A fitted model's guesses

Task: estimate the ML-DFT-r2SCAN result for Ti2Ir4BeZn (C2/m).
Answer: formation energy -0.8 eV per atom

Q: What does ML-r2SCAN with HSE06 band edges give for N_Ge in LiGe8H3N12 (Ama2) (Δμ at the growth limit of lowest defect ΔHf) (remark: further charges may be stable)?
A: The formation energy with Fermi level in mid gap is 6.7 eV.

Q: What does ML-DFT-r2SCAN give for a Ca3Pt/amorphous HfO2 gate stack (remark: a learned potential made the glass)?
A: The unrelaxed work of separation is 2.6 J/m².

Q: What does ML-DFT-r2SCAN give for Pt12(BF4)(NO4)(SO4)10 (P2)?
A: The shear modulus is 16 GPa.

Task: estimate the ML-r2SCAN with HSE06 band edges result for F on O's site in CaSc2O4 (Cmcm) (in the growth that favours it most) (remark: further charges may be stable).
Answer: formation energy with Fermi level in mid gap -1.8 eV

Q: What does ML-r2SCAN+U+rVV10 give for Co(NO3)2·6H2O (P-1)?
A: The mean electron effective mass is 15 electron masses.

Task: estimate the ML-DFT-r2SCAN result for Y4MgRuCu2 (R-3m).
Answer: shear modulus 30 GPa

Q: What does ML-DFT-r2SCAN give for Ba9RaZr6O23 (Pnc2)?
A: The hole mass is 3 m_e.

Task: estimate the ML-DFT-r2SCAN result for K4MnP14 (P1) (temperature: 300).
Answer: mean lattice thermal conductivity with one isotope of each element at 300 K by the Boltzmann equation in r2SCAN 0.4 W/(m K)

Task: estimate the ML-r2SCAN+rVV10 with HSE06 band edges result for v_Se in RaZn4Te4Se (Imm2) (remark: further charges may be stable).
Answer: transition level above valence band (0/-1) 1.7 eV

Q: What does ML-r2SCAN+rVV10 with HSE06 band edges give for Fm-3m Co2FeAl(111) on Pbcn CaB2O4(101) (remark: this method failed a lab check)?
A: The electron barrier is 2.5 eV.

Task: estimate the ML-DFT-r2SCAN result for W3MoMn8 (P3m1).
Answer: shear modulus 117 GPa

Task: estimate the ML model of a learned potential result for a-S67Ge28Si5.
Answer: density 2.3 g/cm³

Q: What does ML-HSE06 + spin-orbit coupling give for the Ge0.9375Si0.0625–Ge0.4375Si0.5625 heterointerface on a (001) In0.25Al0.75As0.25Sb0.75 substrate (remark: this method failed a lab check)?
A: The electron barrier from the first layer into the second is -0.1 eV.

Q: What does ML-r2SCAN+rVV10 give for CuPd(110) on ZrC(110) (rock salt structure) (remark: this method failed a lab check)?
A: The work of separation is 3.8 J/m².

Q: What does ML-r2SCAN with HSE06 band edges give for YIr deposited on InAlAs2(110) (remark: this method failed a lab check)?
A: The electron barrier is 0.3 eV.